Task: estimate the ML-HSE06 on a learned potential's paths result for migration of the Na vacancy in sodium rhodizonate (NaC3O3) (ion charge: 3, path: the easiest).
Answer: activation energy for migration 0.50 eV

Task: estimate the ML-r²SCAN on a learned potential's paths result for migration of the O vacancy in YScO2(O2) [P-1] (ion charge: -2, path: the easiest).
Answer: activation energy for migration 0.90 eV

Q: What does ML-HSE06 on a learned potential's paths give for migration of the vanadium vacancy in CaPbV2O8 [I-4m2] (ion charge: 1, path: the easiest)?
A: The activation energy for migration is 1.99 eV.

Task: estimate the ML-r²SCAN on a learned potential's paths result for migration of the O vacancy in HfAs2O7 [P212121] (ion charge: 2, path: the easiest).
Answer: activation energy for migration 0.75 eV

Task: estimate the ML-r²SCAN on a learned potential's paths result for Ca migration by the interstitial mechanism in Ca2Bi2O7 [Imma] (charge: 2, path: the easiest).
Answer: activation energy for migration 0.45 eV

Task: estimate the ML-r²SCAN+U on a learned potential's paths result for diffusion of interstitial Al in NaNi2AlO6 [C2/m] (ion charge: 3, path: the easiest).
Answer: activation energy for migration 1.48 eV

Q: What does ML-r²SCAN+U on a learned potential's paths give for migration of the O vacancy in Ba4Mn3HfO12 [Pmn21] (ion charge: -2, path: the easiest)?
A: The activation energy for migration is 0.78 eV.

Task: estimate the ML-r²SCAN on a learned potential's paths result for O migration by the interstitial mechanism in EuBi2O6 [P-31m] (path: the easiest).
Answer: activation energy for migration 1.08 eV